Calculated results with some random noise added

Formula, Symmetry, Case, Method, Remark, Result
HfO2, Pca21, "As migration by the interstitial mechanism, polar orthorhombic, charge -1", approximate DFT-HSE06, -, migration barrier (along [1 0 0]) 0.45 eV
ZrO2, "P42/nmc, #137", "N_i migration, tetragonal, +3 charge state", approximate DFT-r2SCAN, "The lowest form's or the saddle's largest moves, in the smaller cell and then in HSE06, add up to over 0.8 Å, so HSE06's value is less sure", migration barrier (in all three dimensions) 1.26 eV
BeO, "P63mc, #186", "Na_i migration, wurtzite, +1 charge state", approximate DFT-r2SCAN, -, migration barrier (within the (0 0 1) plane) 0.89 eV
Al2O3, "R-3c, #167", "S_i migration, corundum, +2 charge state", approximate DFT-r2SCAN, -, migration barrier (in all three dimensions) 2.14 eV
NiSi2, "Fm-3m, #225", "diffusion of Si-site B via Si vacancies, fluorite-type", approximate DFT-r2SCAN, -, migration barrier (in all three dimensions) 1.55 eV
Ge, "Fd-3m, #227", "diffusion of Ge-site Bi via Ge vacancies, diamond-cubic, -2 charge state, unpaired electrons: 1", approximate DFT-r2SCAN, "At the lowest form or the saddle a carrier is only weakly bound, and spreads over much of the supercell; The program warned of excitonic_instability at the lowest form or on the highest hop, so an electronic state may not be the lowest", migration barrier (in all three dimensions) 1.27 eV
CdTe, "F-43m, #216", "diffusion of Cd-site In via Cd vacancies, zinc-blende, -1 charge state", approximate DFT-HSE06, -, migration barrier (in all three dimensions) 1.11 eV
AlAs, "F-43m, #216", "Co_i migration, zinc-blende, +1 charge state, unpaired electrons: 2", approximate DFT-r2SCAN, -, migration barrier (in all three dimensions) 1.13 eV
Si3N4, P63/m, "Sn migration by the interstitial mechanism, β-phase, charge +2", approximate DFT-r2SCAN, -, migration barrier (along [0 0 1]) 0.48 eV
SnO2, "P42/mnm, #136", "Br_i migration, rutile, +1 charge state", approximate DFT-r2SCAN, -, migration barrier (along [0 0 1]) 0.38 eV
GeO2, P3121, "S migration by the vacancy mechanism, α-quartz, on O's site, paired with a vacancy of O, charge +2", approximate DFT-r2SCAN, -, migration barrier (along [0 0 1]) 2.85 eV
SiC, "P63mc, #186", "Ti_i migration, 4H, +2 charge state, unpaired electrons: 2", approximate DFT-HSE06, -, migration barrier (within the (0 0 1) plane) 2.9 eV